Predictions of a model fitted to DFT for known or invented materials

With ML-r²SCAN, we obtain for Pt1 S3 Tb4 (space group Pm-3, no. 200) a cohesive energy including spin-orbit coupling of 5.77 eV atom⁻¹.